ML-r2SCAN+rVV10 predicts that a Fe3Al(111)/Sb2TeSe2(0001) junction (remark: this method failed a lab check) has a work of interfacial separation of 2.14 J/m².
ML-r2SCAN+rVV10 gives a Gd3BiO3(20-1)/CdZnTe2(001) [zincblende (100)] junction (remark: this method failed a lab check) a work of interfacial separation of 0.92 J/m².